# Learned estimates of DFT results for possibly hypothetical materials

Formula & Space group & Case & Method & Result \\
\hline
SrHgAl & P63mc & Hg and Al on each other's sites, charge: 0 & ML-r2SCAN & energy to exchange two nearby atoms 0.1 eV \\
Th2MoNb & #123 & - & ML-r2SCAN & bulk modulus 92 GPa \\
Zn2TeF2 & #139 & - & ML-r2SCAN+rVV10 & predicted band gap 0.6 eV \\
V4MnIr5 & #123 & - & ML-r2SCAN & plasma frequency 5.1 eV \\